| Compound | Symmetry | Case | Theory | Remark | Result |
|---|---|---|---|---|---|
| Be2GaN4P | Pmn21 | Ga_N center, under the most favorable growth conditions for the defect | ML-r2SCAN with HSE06 band edges | further charges may be stable | formation energy with Fermi level in mid gap 6.8 eV |
| Al4GeS4 | Pa-3 | Mg_Al center | an ML model of the study of a defect (r2SCAN, against HSE06's band edges, with one trapped carrier's self-interaction removed) | further charges may be stable | defect's formation energy in mid-gap, under the growth that favours it 1.2 eV |
| CaO4Sc2 | Pnma | Rh_Sc center, under the most favorable growth conditions for the defect | ML-r2SCAN with HSE06 band edges | further charges may be stable | formation energy with Fermi level in mid gap 0.5 eV |
| Ag2BeS4Si | I-4 | H_i center | an ML model of the study of a defect (r2SCAN, against HSE06's band edges) | further charges may be stable | defect's formation energy in mid-gap, under the growth that favours it 2.0 eV |